Estimates for ideal, clean interfaces

surrogate r2SCAN+rVV10 gives pyrite-type PdAs₂(110) on top of B1 MgO(100) (remark: this method failed a lab check: work of separation) an ideal work of separation (W_sep) of 0.44 J m-2.
surrogate r2SCAN+rVV10 gives Pm-3m ZrRu(111) on Fm-3m ScSb(100) an ideal work of separation (W_sep) of 2.68 J m-2.
surrogate r2SCAN+rVV10 predicts that hexagonal TaS₂(0001) on top of tetragonal ZnF₂(101) (remark: this method failed a lab check: work of separation) has an ideal work of separation (W_sep) of 0.28 J m-2.
surrogate r2SCAN+rVV10 predicts that face-centered cubic Rh(110) on top of C49 HfGe₂(010) has an ideal work of separation (W_sep) of 5.02 J m-2.
surrogate r2SCAN+rVV10 predicts that R-3m PtCoO2(11-20) on P212121 BeO2H2(001) (remark: this method failed a lab check: work of separation) has an ideal work of separation (W_sep) of 0.74 J m-2.
surrogate r2SCAN+rVV10 gives Fd-3m LiZn(111) on Pmmn Cu3Al(001) an ideal work of separation (W_sep) of 1.91 J m-2.
surrogate r2SCAN+rVV10 gives Pb(001) on SiO2(110) (rutile structure) (remark: this method failed a lab check: a work of adhesion's change between two substrates) a separation work of 0.5 J m-2.
surrogate r2SCAN+rVV10 predicts that hexagonal YCu₅(101̄0) on top of D019 Ti₃Al(0001) has an ideal work of separation (W_sep) of 3.3 J m-2.
surrogate r2SCAN+rVV10 gives cubic TmMg(110) on top of SiO₂(110) [I4̄2d] (remark: this method failed a lab check: work of separation) an ideal work of separation (W_sep) of 2.81 J m-2.
surrogate r2SCAN+rVV10 predicts that CuZn(110)/NiGe(011) (MnP structure) (remark: this method has passed no lab check, and failed one on pairs that react) has a separation work of 2.34 J m-2.
surrogate r2SCAN+rVV10 gives tetragonal HfH₂(101) on top of chalcopyrite MgGeP₂(001) (remark: this method failed a lab check: work of separation) an ideal work of separation (W_sep) of 2.19 J m-2.
surrogate r2SCAN+rVV10 predicts that rhombohedral Ni₃C(011̄2) on top of CsCl-type YAg(111) has an ideal work of separation (W_sep) of 3.91 J m-2.
surrogate r2SCAN+rVV10 predicts that rutile-type IrO₂(110) on top of trigonal SrMg₂N₂(101̄1) (remark: this method failed a lab check: work of separation) has an ideal work of separation (W_sep) of 1.81 J m-2.
surrogate r2SCAN+rVV10 gives hexagonal Al₅C₃N(0001) on top of hexagonal CuScO₂(101̄0) an ideal work of separation (W_sep) of 0.85 J m-2.
surrogate r2SCAN+rVV10 gives P63/mmc Tc(10-11) on Im-3m Mo(110) an ideal work of separation (W_sep) of 5.58 J m-2.
surrogate r2SCAN+rVV10 gives cubic BaTe(100) on top of hexagonal WSe₂(0001) an ideal work of separation (W_sep) of 0.31 J m-2.
surrogate r2SCAN+rVV10 gives cubic HoTl(110) on top of orthorhombic Ti₆Ge₅(110) an ideal work of separation (W_sep) of 2.38 J m-2.
surrogate r2SCAN+rVV10 predicts that L12 NbRh₃(100) on top of tetragonal SnO(001) (remark: this method failed a lab check: work of separation) has an ideal work of separation (W_sep) of 2.49 J m-2.
surrogate r2SCAN+rVV10 gives hexagonal NbN(101̄0) on top of orthorhombic Te₂SO₇(010) (remark: this method failed a lab check: work of separation) an ideal work of separation (W_sep) of 0.48 J m-2.
surrogate r2SCAN+rVV10 gives cubic BaNbO₃(100) on top of cubic GaAs(110) (remark: this method failed a lab check: work of separation) an ideal work of separation (W_sep) of 0.88 J m-2.
surrogate r2SCAN+rVV10 gives cubic LaH₂(111) on top of tetragonal Nb₄O₅(101) an ideal work of separation (W_sep) of 2.13 J m-2.
surrogate r2SCAN+rVV10 gives hexagonal close-packed Lu(101̄0) on top of orthorhombic Si₂N₂O(110) (remark: this method failed a lab check: work of separation) an ideal work of separation (W_sep) of 2.91 J m-2.
surrogate r2SCAN+rVV10 predicts that Pmmn RuB2(001) on P42/mnm MoO2(101) has an ideal work of separation (W_sep) of 2.38 J m-2.
surrogate r2SCAN+rVV10 gives Fm-3m KF(100) on Ibam SiSe2(010) an ideal work of separation (W_sep) of 0.15 J m-2.